Values estimated by a neural network for known or invented materials (not simulated directly):

When W on Nb's site in Cu3NbTe4 [P-43m] is calculated with ML-DD-RSH-CAM (remark: further charges may be stable), the transition level above valence band (0/-1) is 1.5 eV. When the (Pd_Ni + Ni_Pd) defect complex in NiPd [P4/mmm, tetragonal] (charge: 0) is calculated with ML-DFT (r2SCAN), the energy to exchange two nearby atoms is 0.1 eV. We ran ML-DFT (r2SCAN) on a crystalline Hf3ZrN4/a-ZrO2 stack (remark: a learned potential made the glass; this method failed a lab check) and found that its effective work function is 3.5 eV. When CoAl5Te3O18 [C2/m, monoclinic] is calculated with ML-DFT (r2SCAN) (remark: without LO-TO splitting), the highest zone-center phonon frequency is 842 cm⁻¹. When Ta5AsB2 [I4/mcm, tetragonal] is calculated with ML-DFT (r2SCAN), the bulk modulus is 251 GPa. When Sb(0001) on Sn-ended SrSnO3(010) (orthorhombic perovskite structure) is calculated with ML-r²SCAN+rVV10 (remark: this method failed a lab check), the work of separation is 0.6 J/m². We ran ML-r²SCAN+U on Fr3Mn5In5Ag2F30 [P-1, triclinic] (remark: without LO-TO splitting) and found that its highest zone-center phonon frequency is 532 cm⁻¹. We ran ML-r²SCAN+rVV10 with HSE06 band edges on cobalt aluminide (110) on lithium oxide (110) and found that its electron barrier is 3.4 eV. We ran ML-DFT (r2SCAN) on AuTaO4 [Pbcm, orthorhombic] and found that its mean linear thermal expansion at 300 K is 3 ppm/K. When KNH2SeO3 [P21/c, monoclinic] is calculated with ML-r²SCAN+rVV10, the hole mass is 16 m_e. When the interface of InxAl1−xN (x = 0.3125) with InxAl1−xN (x = 0.25), coherently strained to (0001)-oriented AlN is calculated with ML-HSE06 with spin–orbit coupling (remark: this method failed a lab check), the hole barrier from the first layer into the second is 0.2 eV. When Rb2PdAs2 [Cmcm, orthorhombic] is calculated with ML-r²SCAN+rVV10, the static dielectric constant is 11.